Estimated by a model fitted to DFT

According to ML-predicted HSE, a vacancy–gallium defect pair (v<sub>N</sub>–Ga<sub>i</sub>) in wurtzite GaN (#186) has a binding energy (positive if they attract) (v_N(-1) + Ga_i(+1) → v_N–Ga_i(0)) of 3.38 eV.
According to ML-predicted HSE, Ge on Ga's site next to Si on O's site in β-Ga2O3 (C2/m) has a binding energy (positive if they attract) (Ge_Ga(+1) + Si_O(-2) → Ge_Ga–Si_O(-1)) of 1.6 eV.
At the ML-HSE level, a germanium–potassium defect pair (Ge<sub>Si</sub>–K<sub>Si</sub>) in 4H-SiC shows a binding energy (positive if they attract) (Fermi level at the conduction band's bottom) of -0.14 eV.
At the ML-estimated HSE level, a chromium–fluorine defect pair (Cr<sub>Ge</sub>–F<sub>i</sub>) in diamond-cubic Ge (#227) shows a binding energy (positive if they attract) (Fermi level at the valence band's top) of 0.47 eV.
According to ML-HSE, a phosphorus–nitrogen defect pair (P<sub>C</sub>–N<sub>i</sub>) in diamond (C) has a binding energy (positive if they attract) (P_C(+1) + N_i(+1) → P_C–N_i(+2)) of -0.98 eV.
According to ML-estimated HSE, Ta on W's site next to Ti on W's site in 2H-WSe2 (P63/mmc) has a binding energy (positive if they attract) (Ta_W(-1) + Ti_W(-2) → Ta_W–Ti_W(-3)) of -1.03 eV.
According to estimated HSE, an oxygen–chlorine defect pair (O<sub>As</sub>–Cl<sub>i</sub>) in cubic GaAs has a binding energy (positive if they attract) (O_As(+1) + Cl_i(+1) → O_As–Cl_i(+2)) of 0.68 eV.
According to ML-HSE, a nitrogen–tantalum defect pair (N<sub>As</sub>–Ta<sub>B</sub>) in cubic BAs (#216) has a binding energy (positive if they attract) (N_As(0) + Ta_B(0) → N_As–Ta_B(0)) of 1.54 eV.